Machine-learning estimates, not calculations

surrogate r2SCAN+rVV10 predicts that Pm-3m PdCu3(100) on C2/m Hf2Te(001) has a work of interfacial separation of 2.1 J m-2.
surrogate r2SCAN+rVV10 gives P4₂/mnm MgF₂(101) with an I4̄2d CuAlTe₂(110) overlayer a work of interfacial separation of 0.4 J m-2.
surrogate r2SCAN+rVV10 predicts that Rh(111) bonded to Al₂O₃(011̄2) (corundum structure) (remark: this method failed a lab check: a work of adhesion's change between two substrates) has a work of separation (WoS) of 1.6 J m-2.
surrogate r2SCAN+rVV10 predicts that R3̄m NaHF₂(011̄2) with a Pbca PdSe₂(001) overlayer has a work of interfacial separation of 0.2 J m-2.
surrogate r2SCAN+rVV10 predicts that R3m InGaZnO₄(112̄0) with a Pm3̄m AuZn(100) overlayer (remark: this method failed a lab check: work of separation) has a work of interfacial separation of 2 J m-2.
surrogate r2SCAN+rVV10 gives Fm3̄m Rh(110) with a P6₃/mmc CuS(0001) overlayer a work of interfacial separation of 2.7 J m-2.
surrogate r2SCAN+rVV10 predicts that P63/mmc Sr(0001) on P6422 TaSi2(0001) has a work of interfacial separation of 2 J m-2.
surrogate r2SCAN+rVV10 gives P3121 IrGe4(10-11) on P63/mmc Ho(0001) a work of interfacial separation of 3.2 J m-2.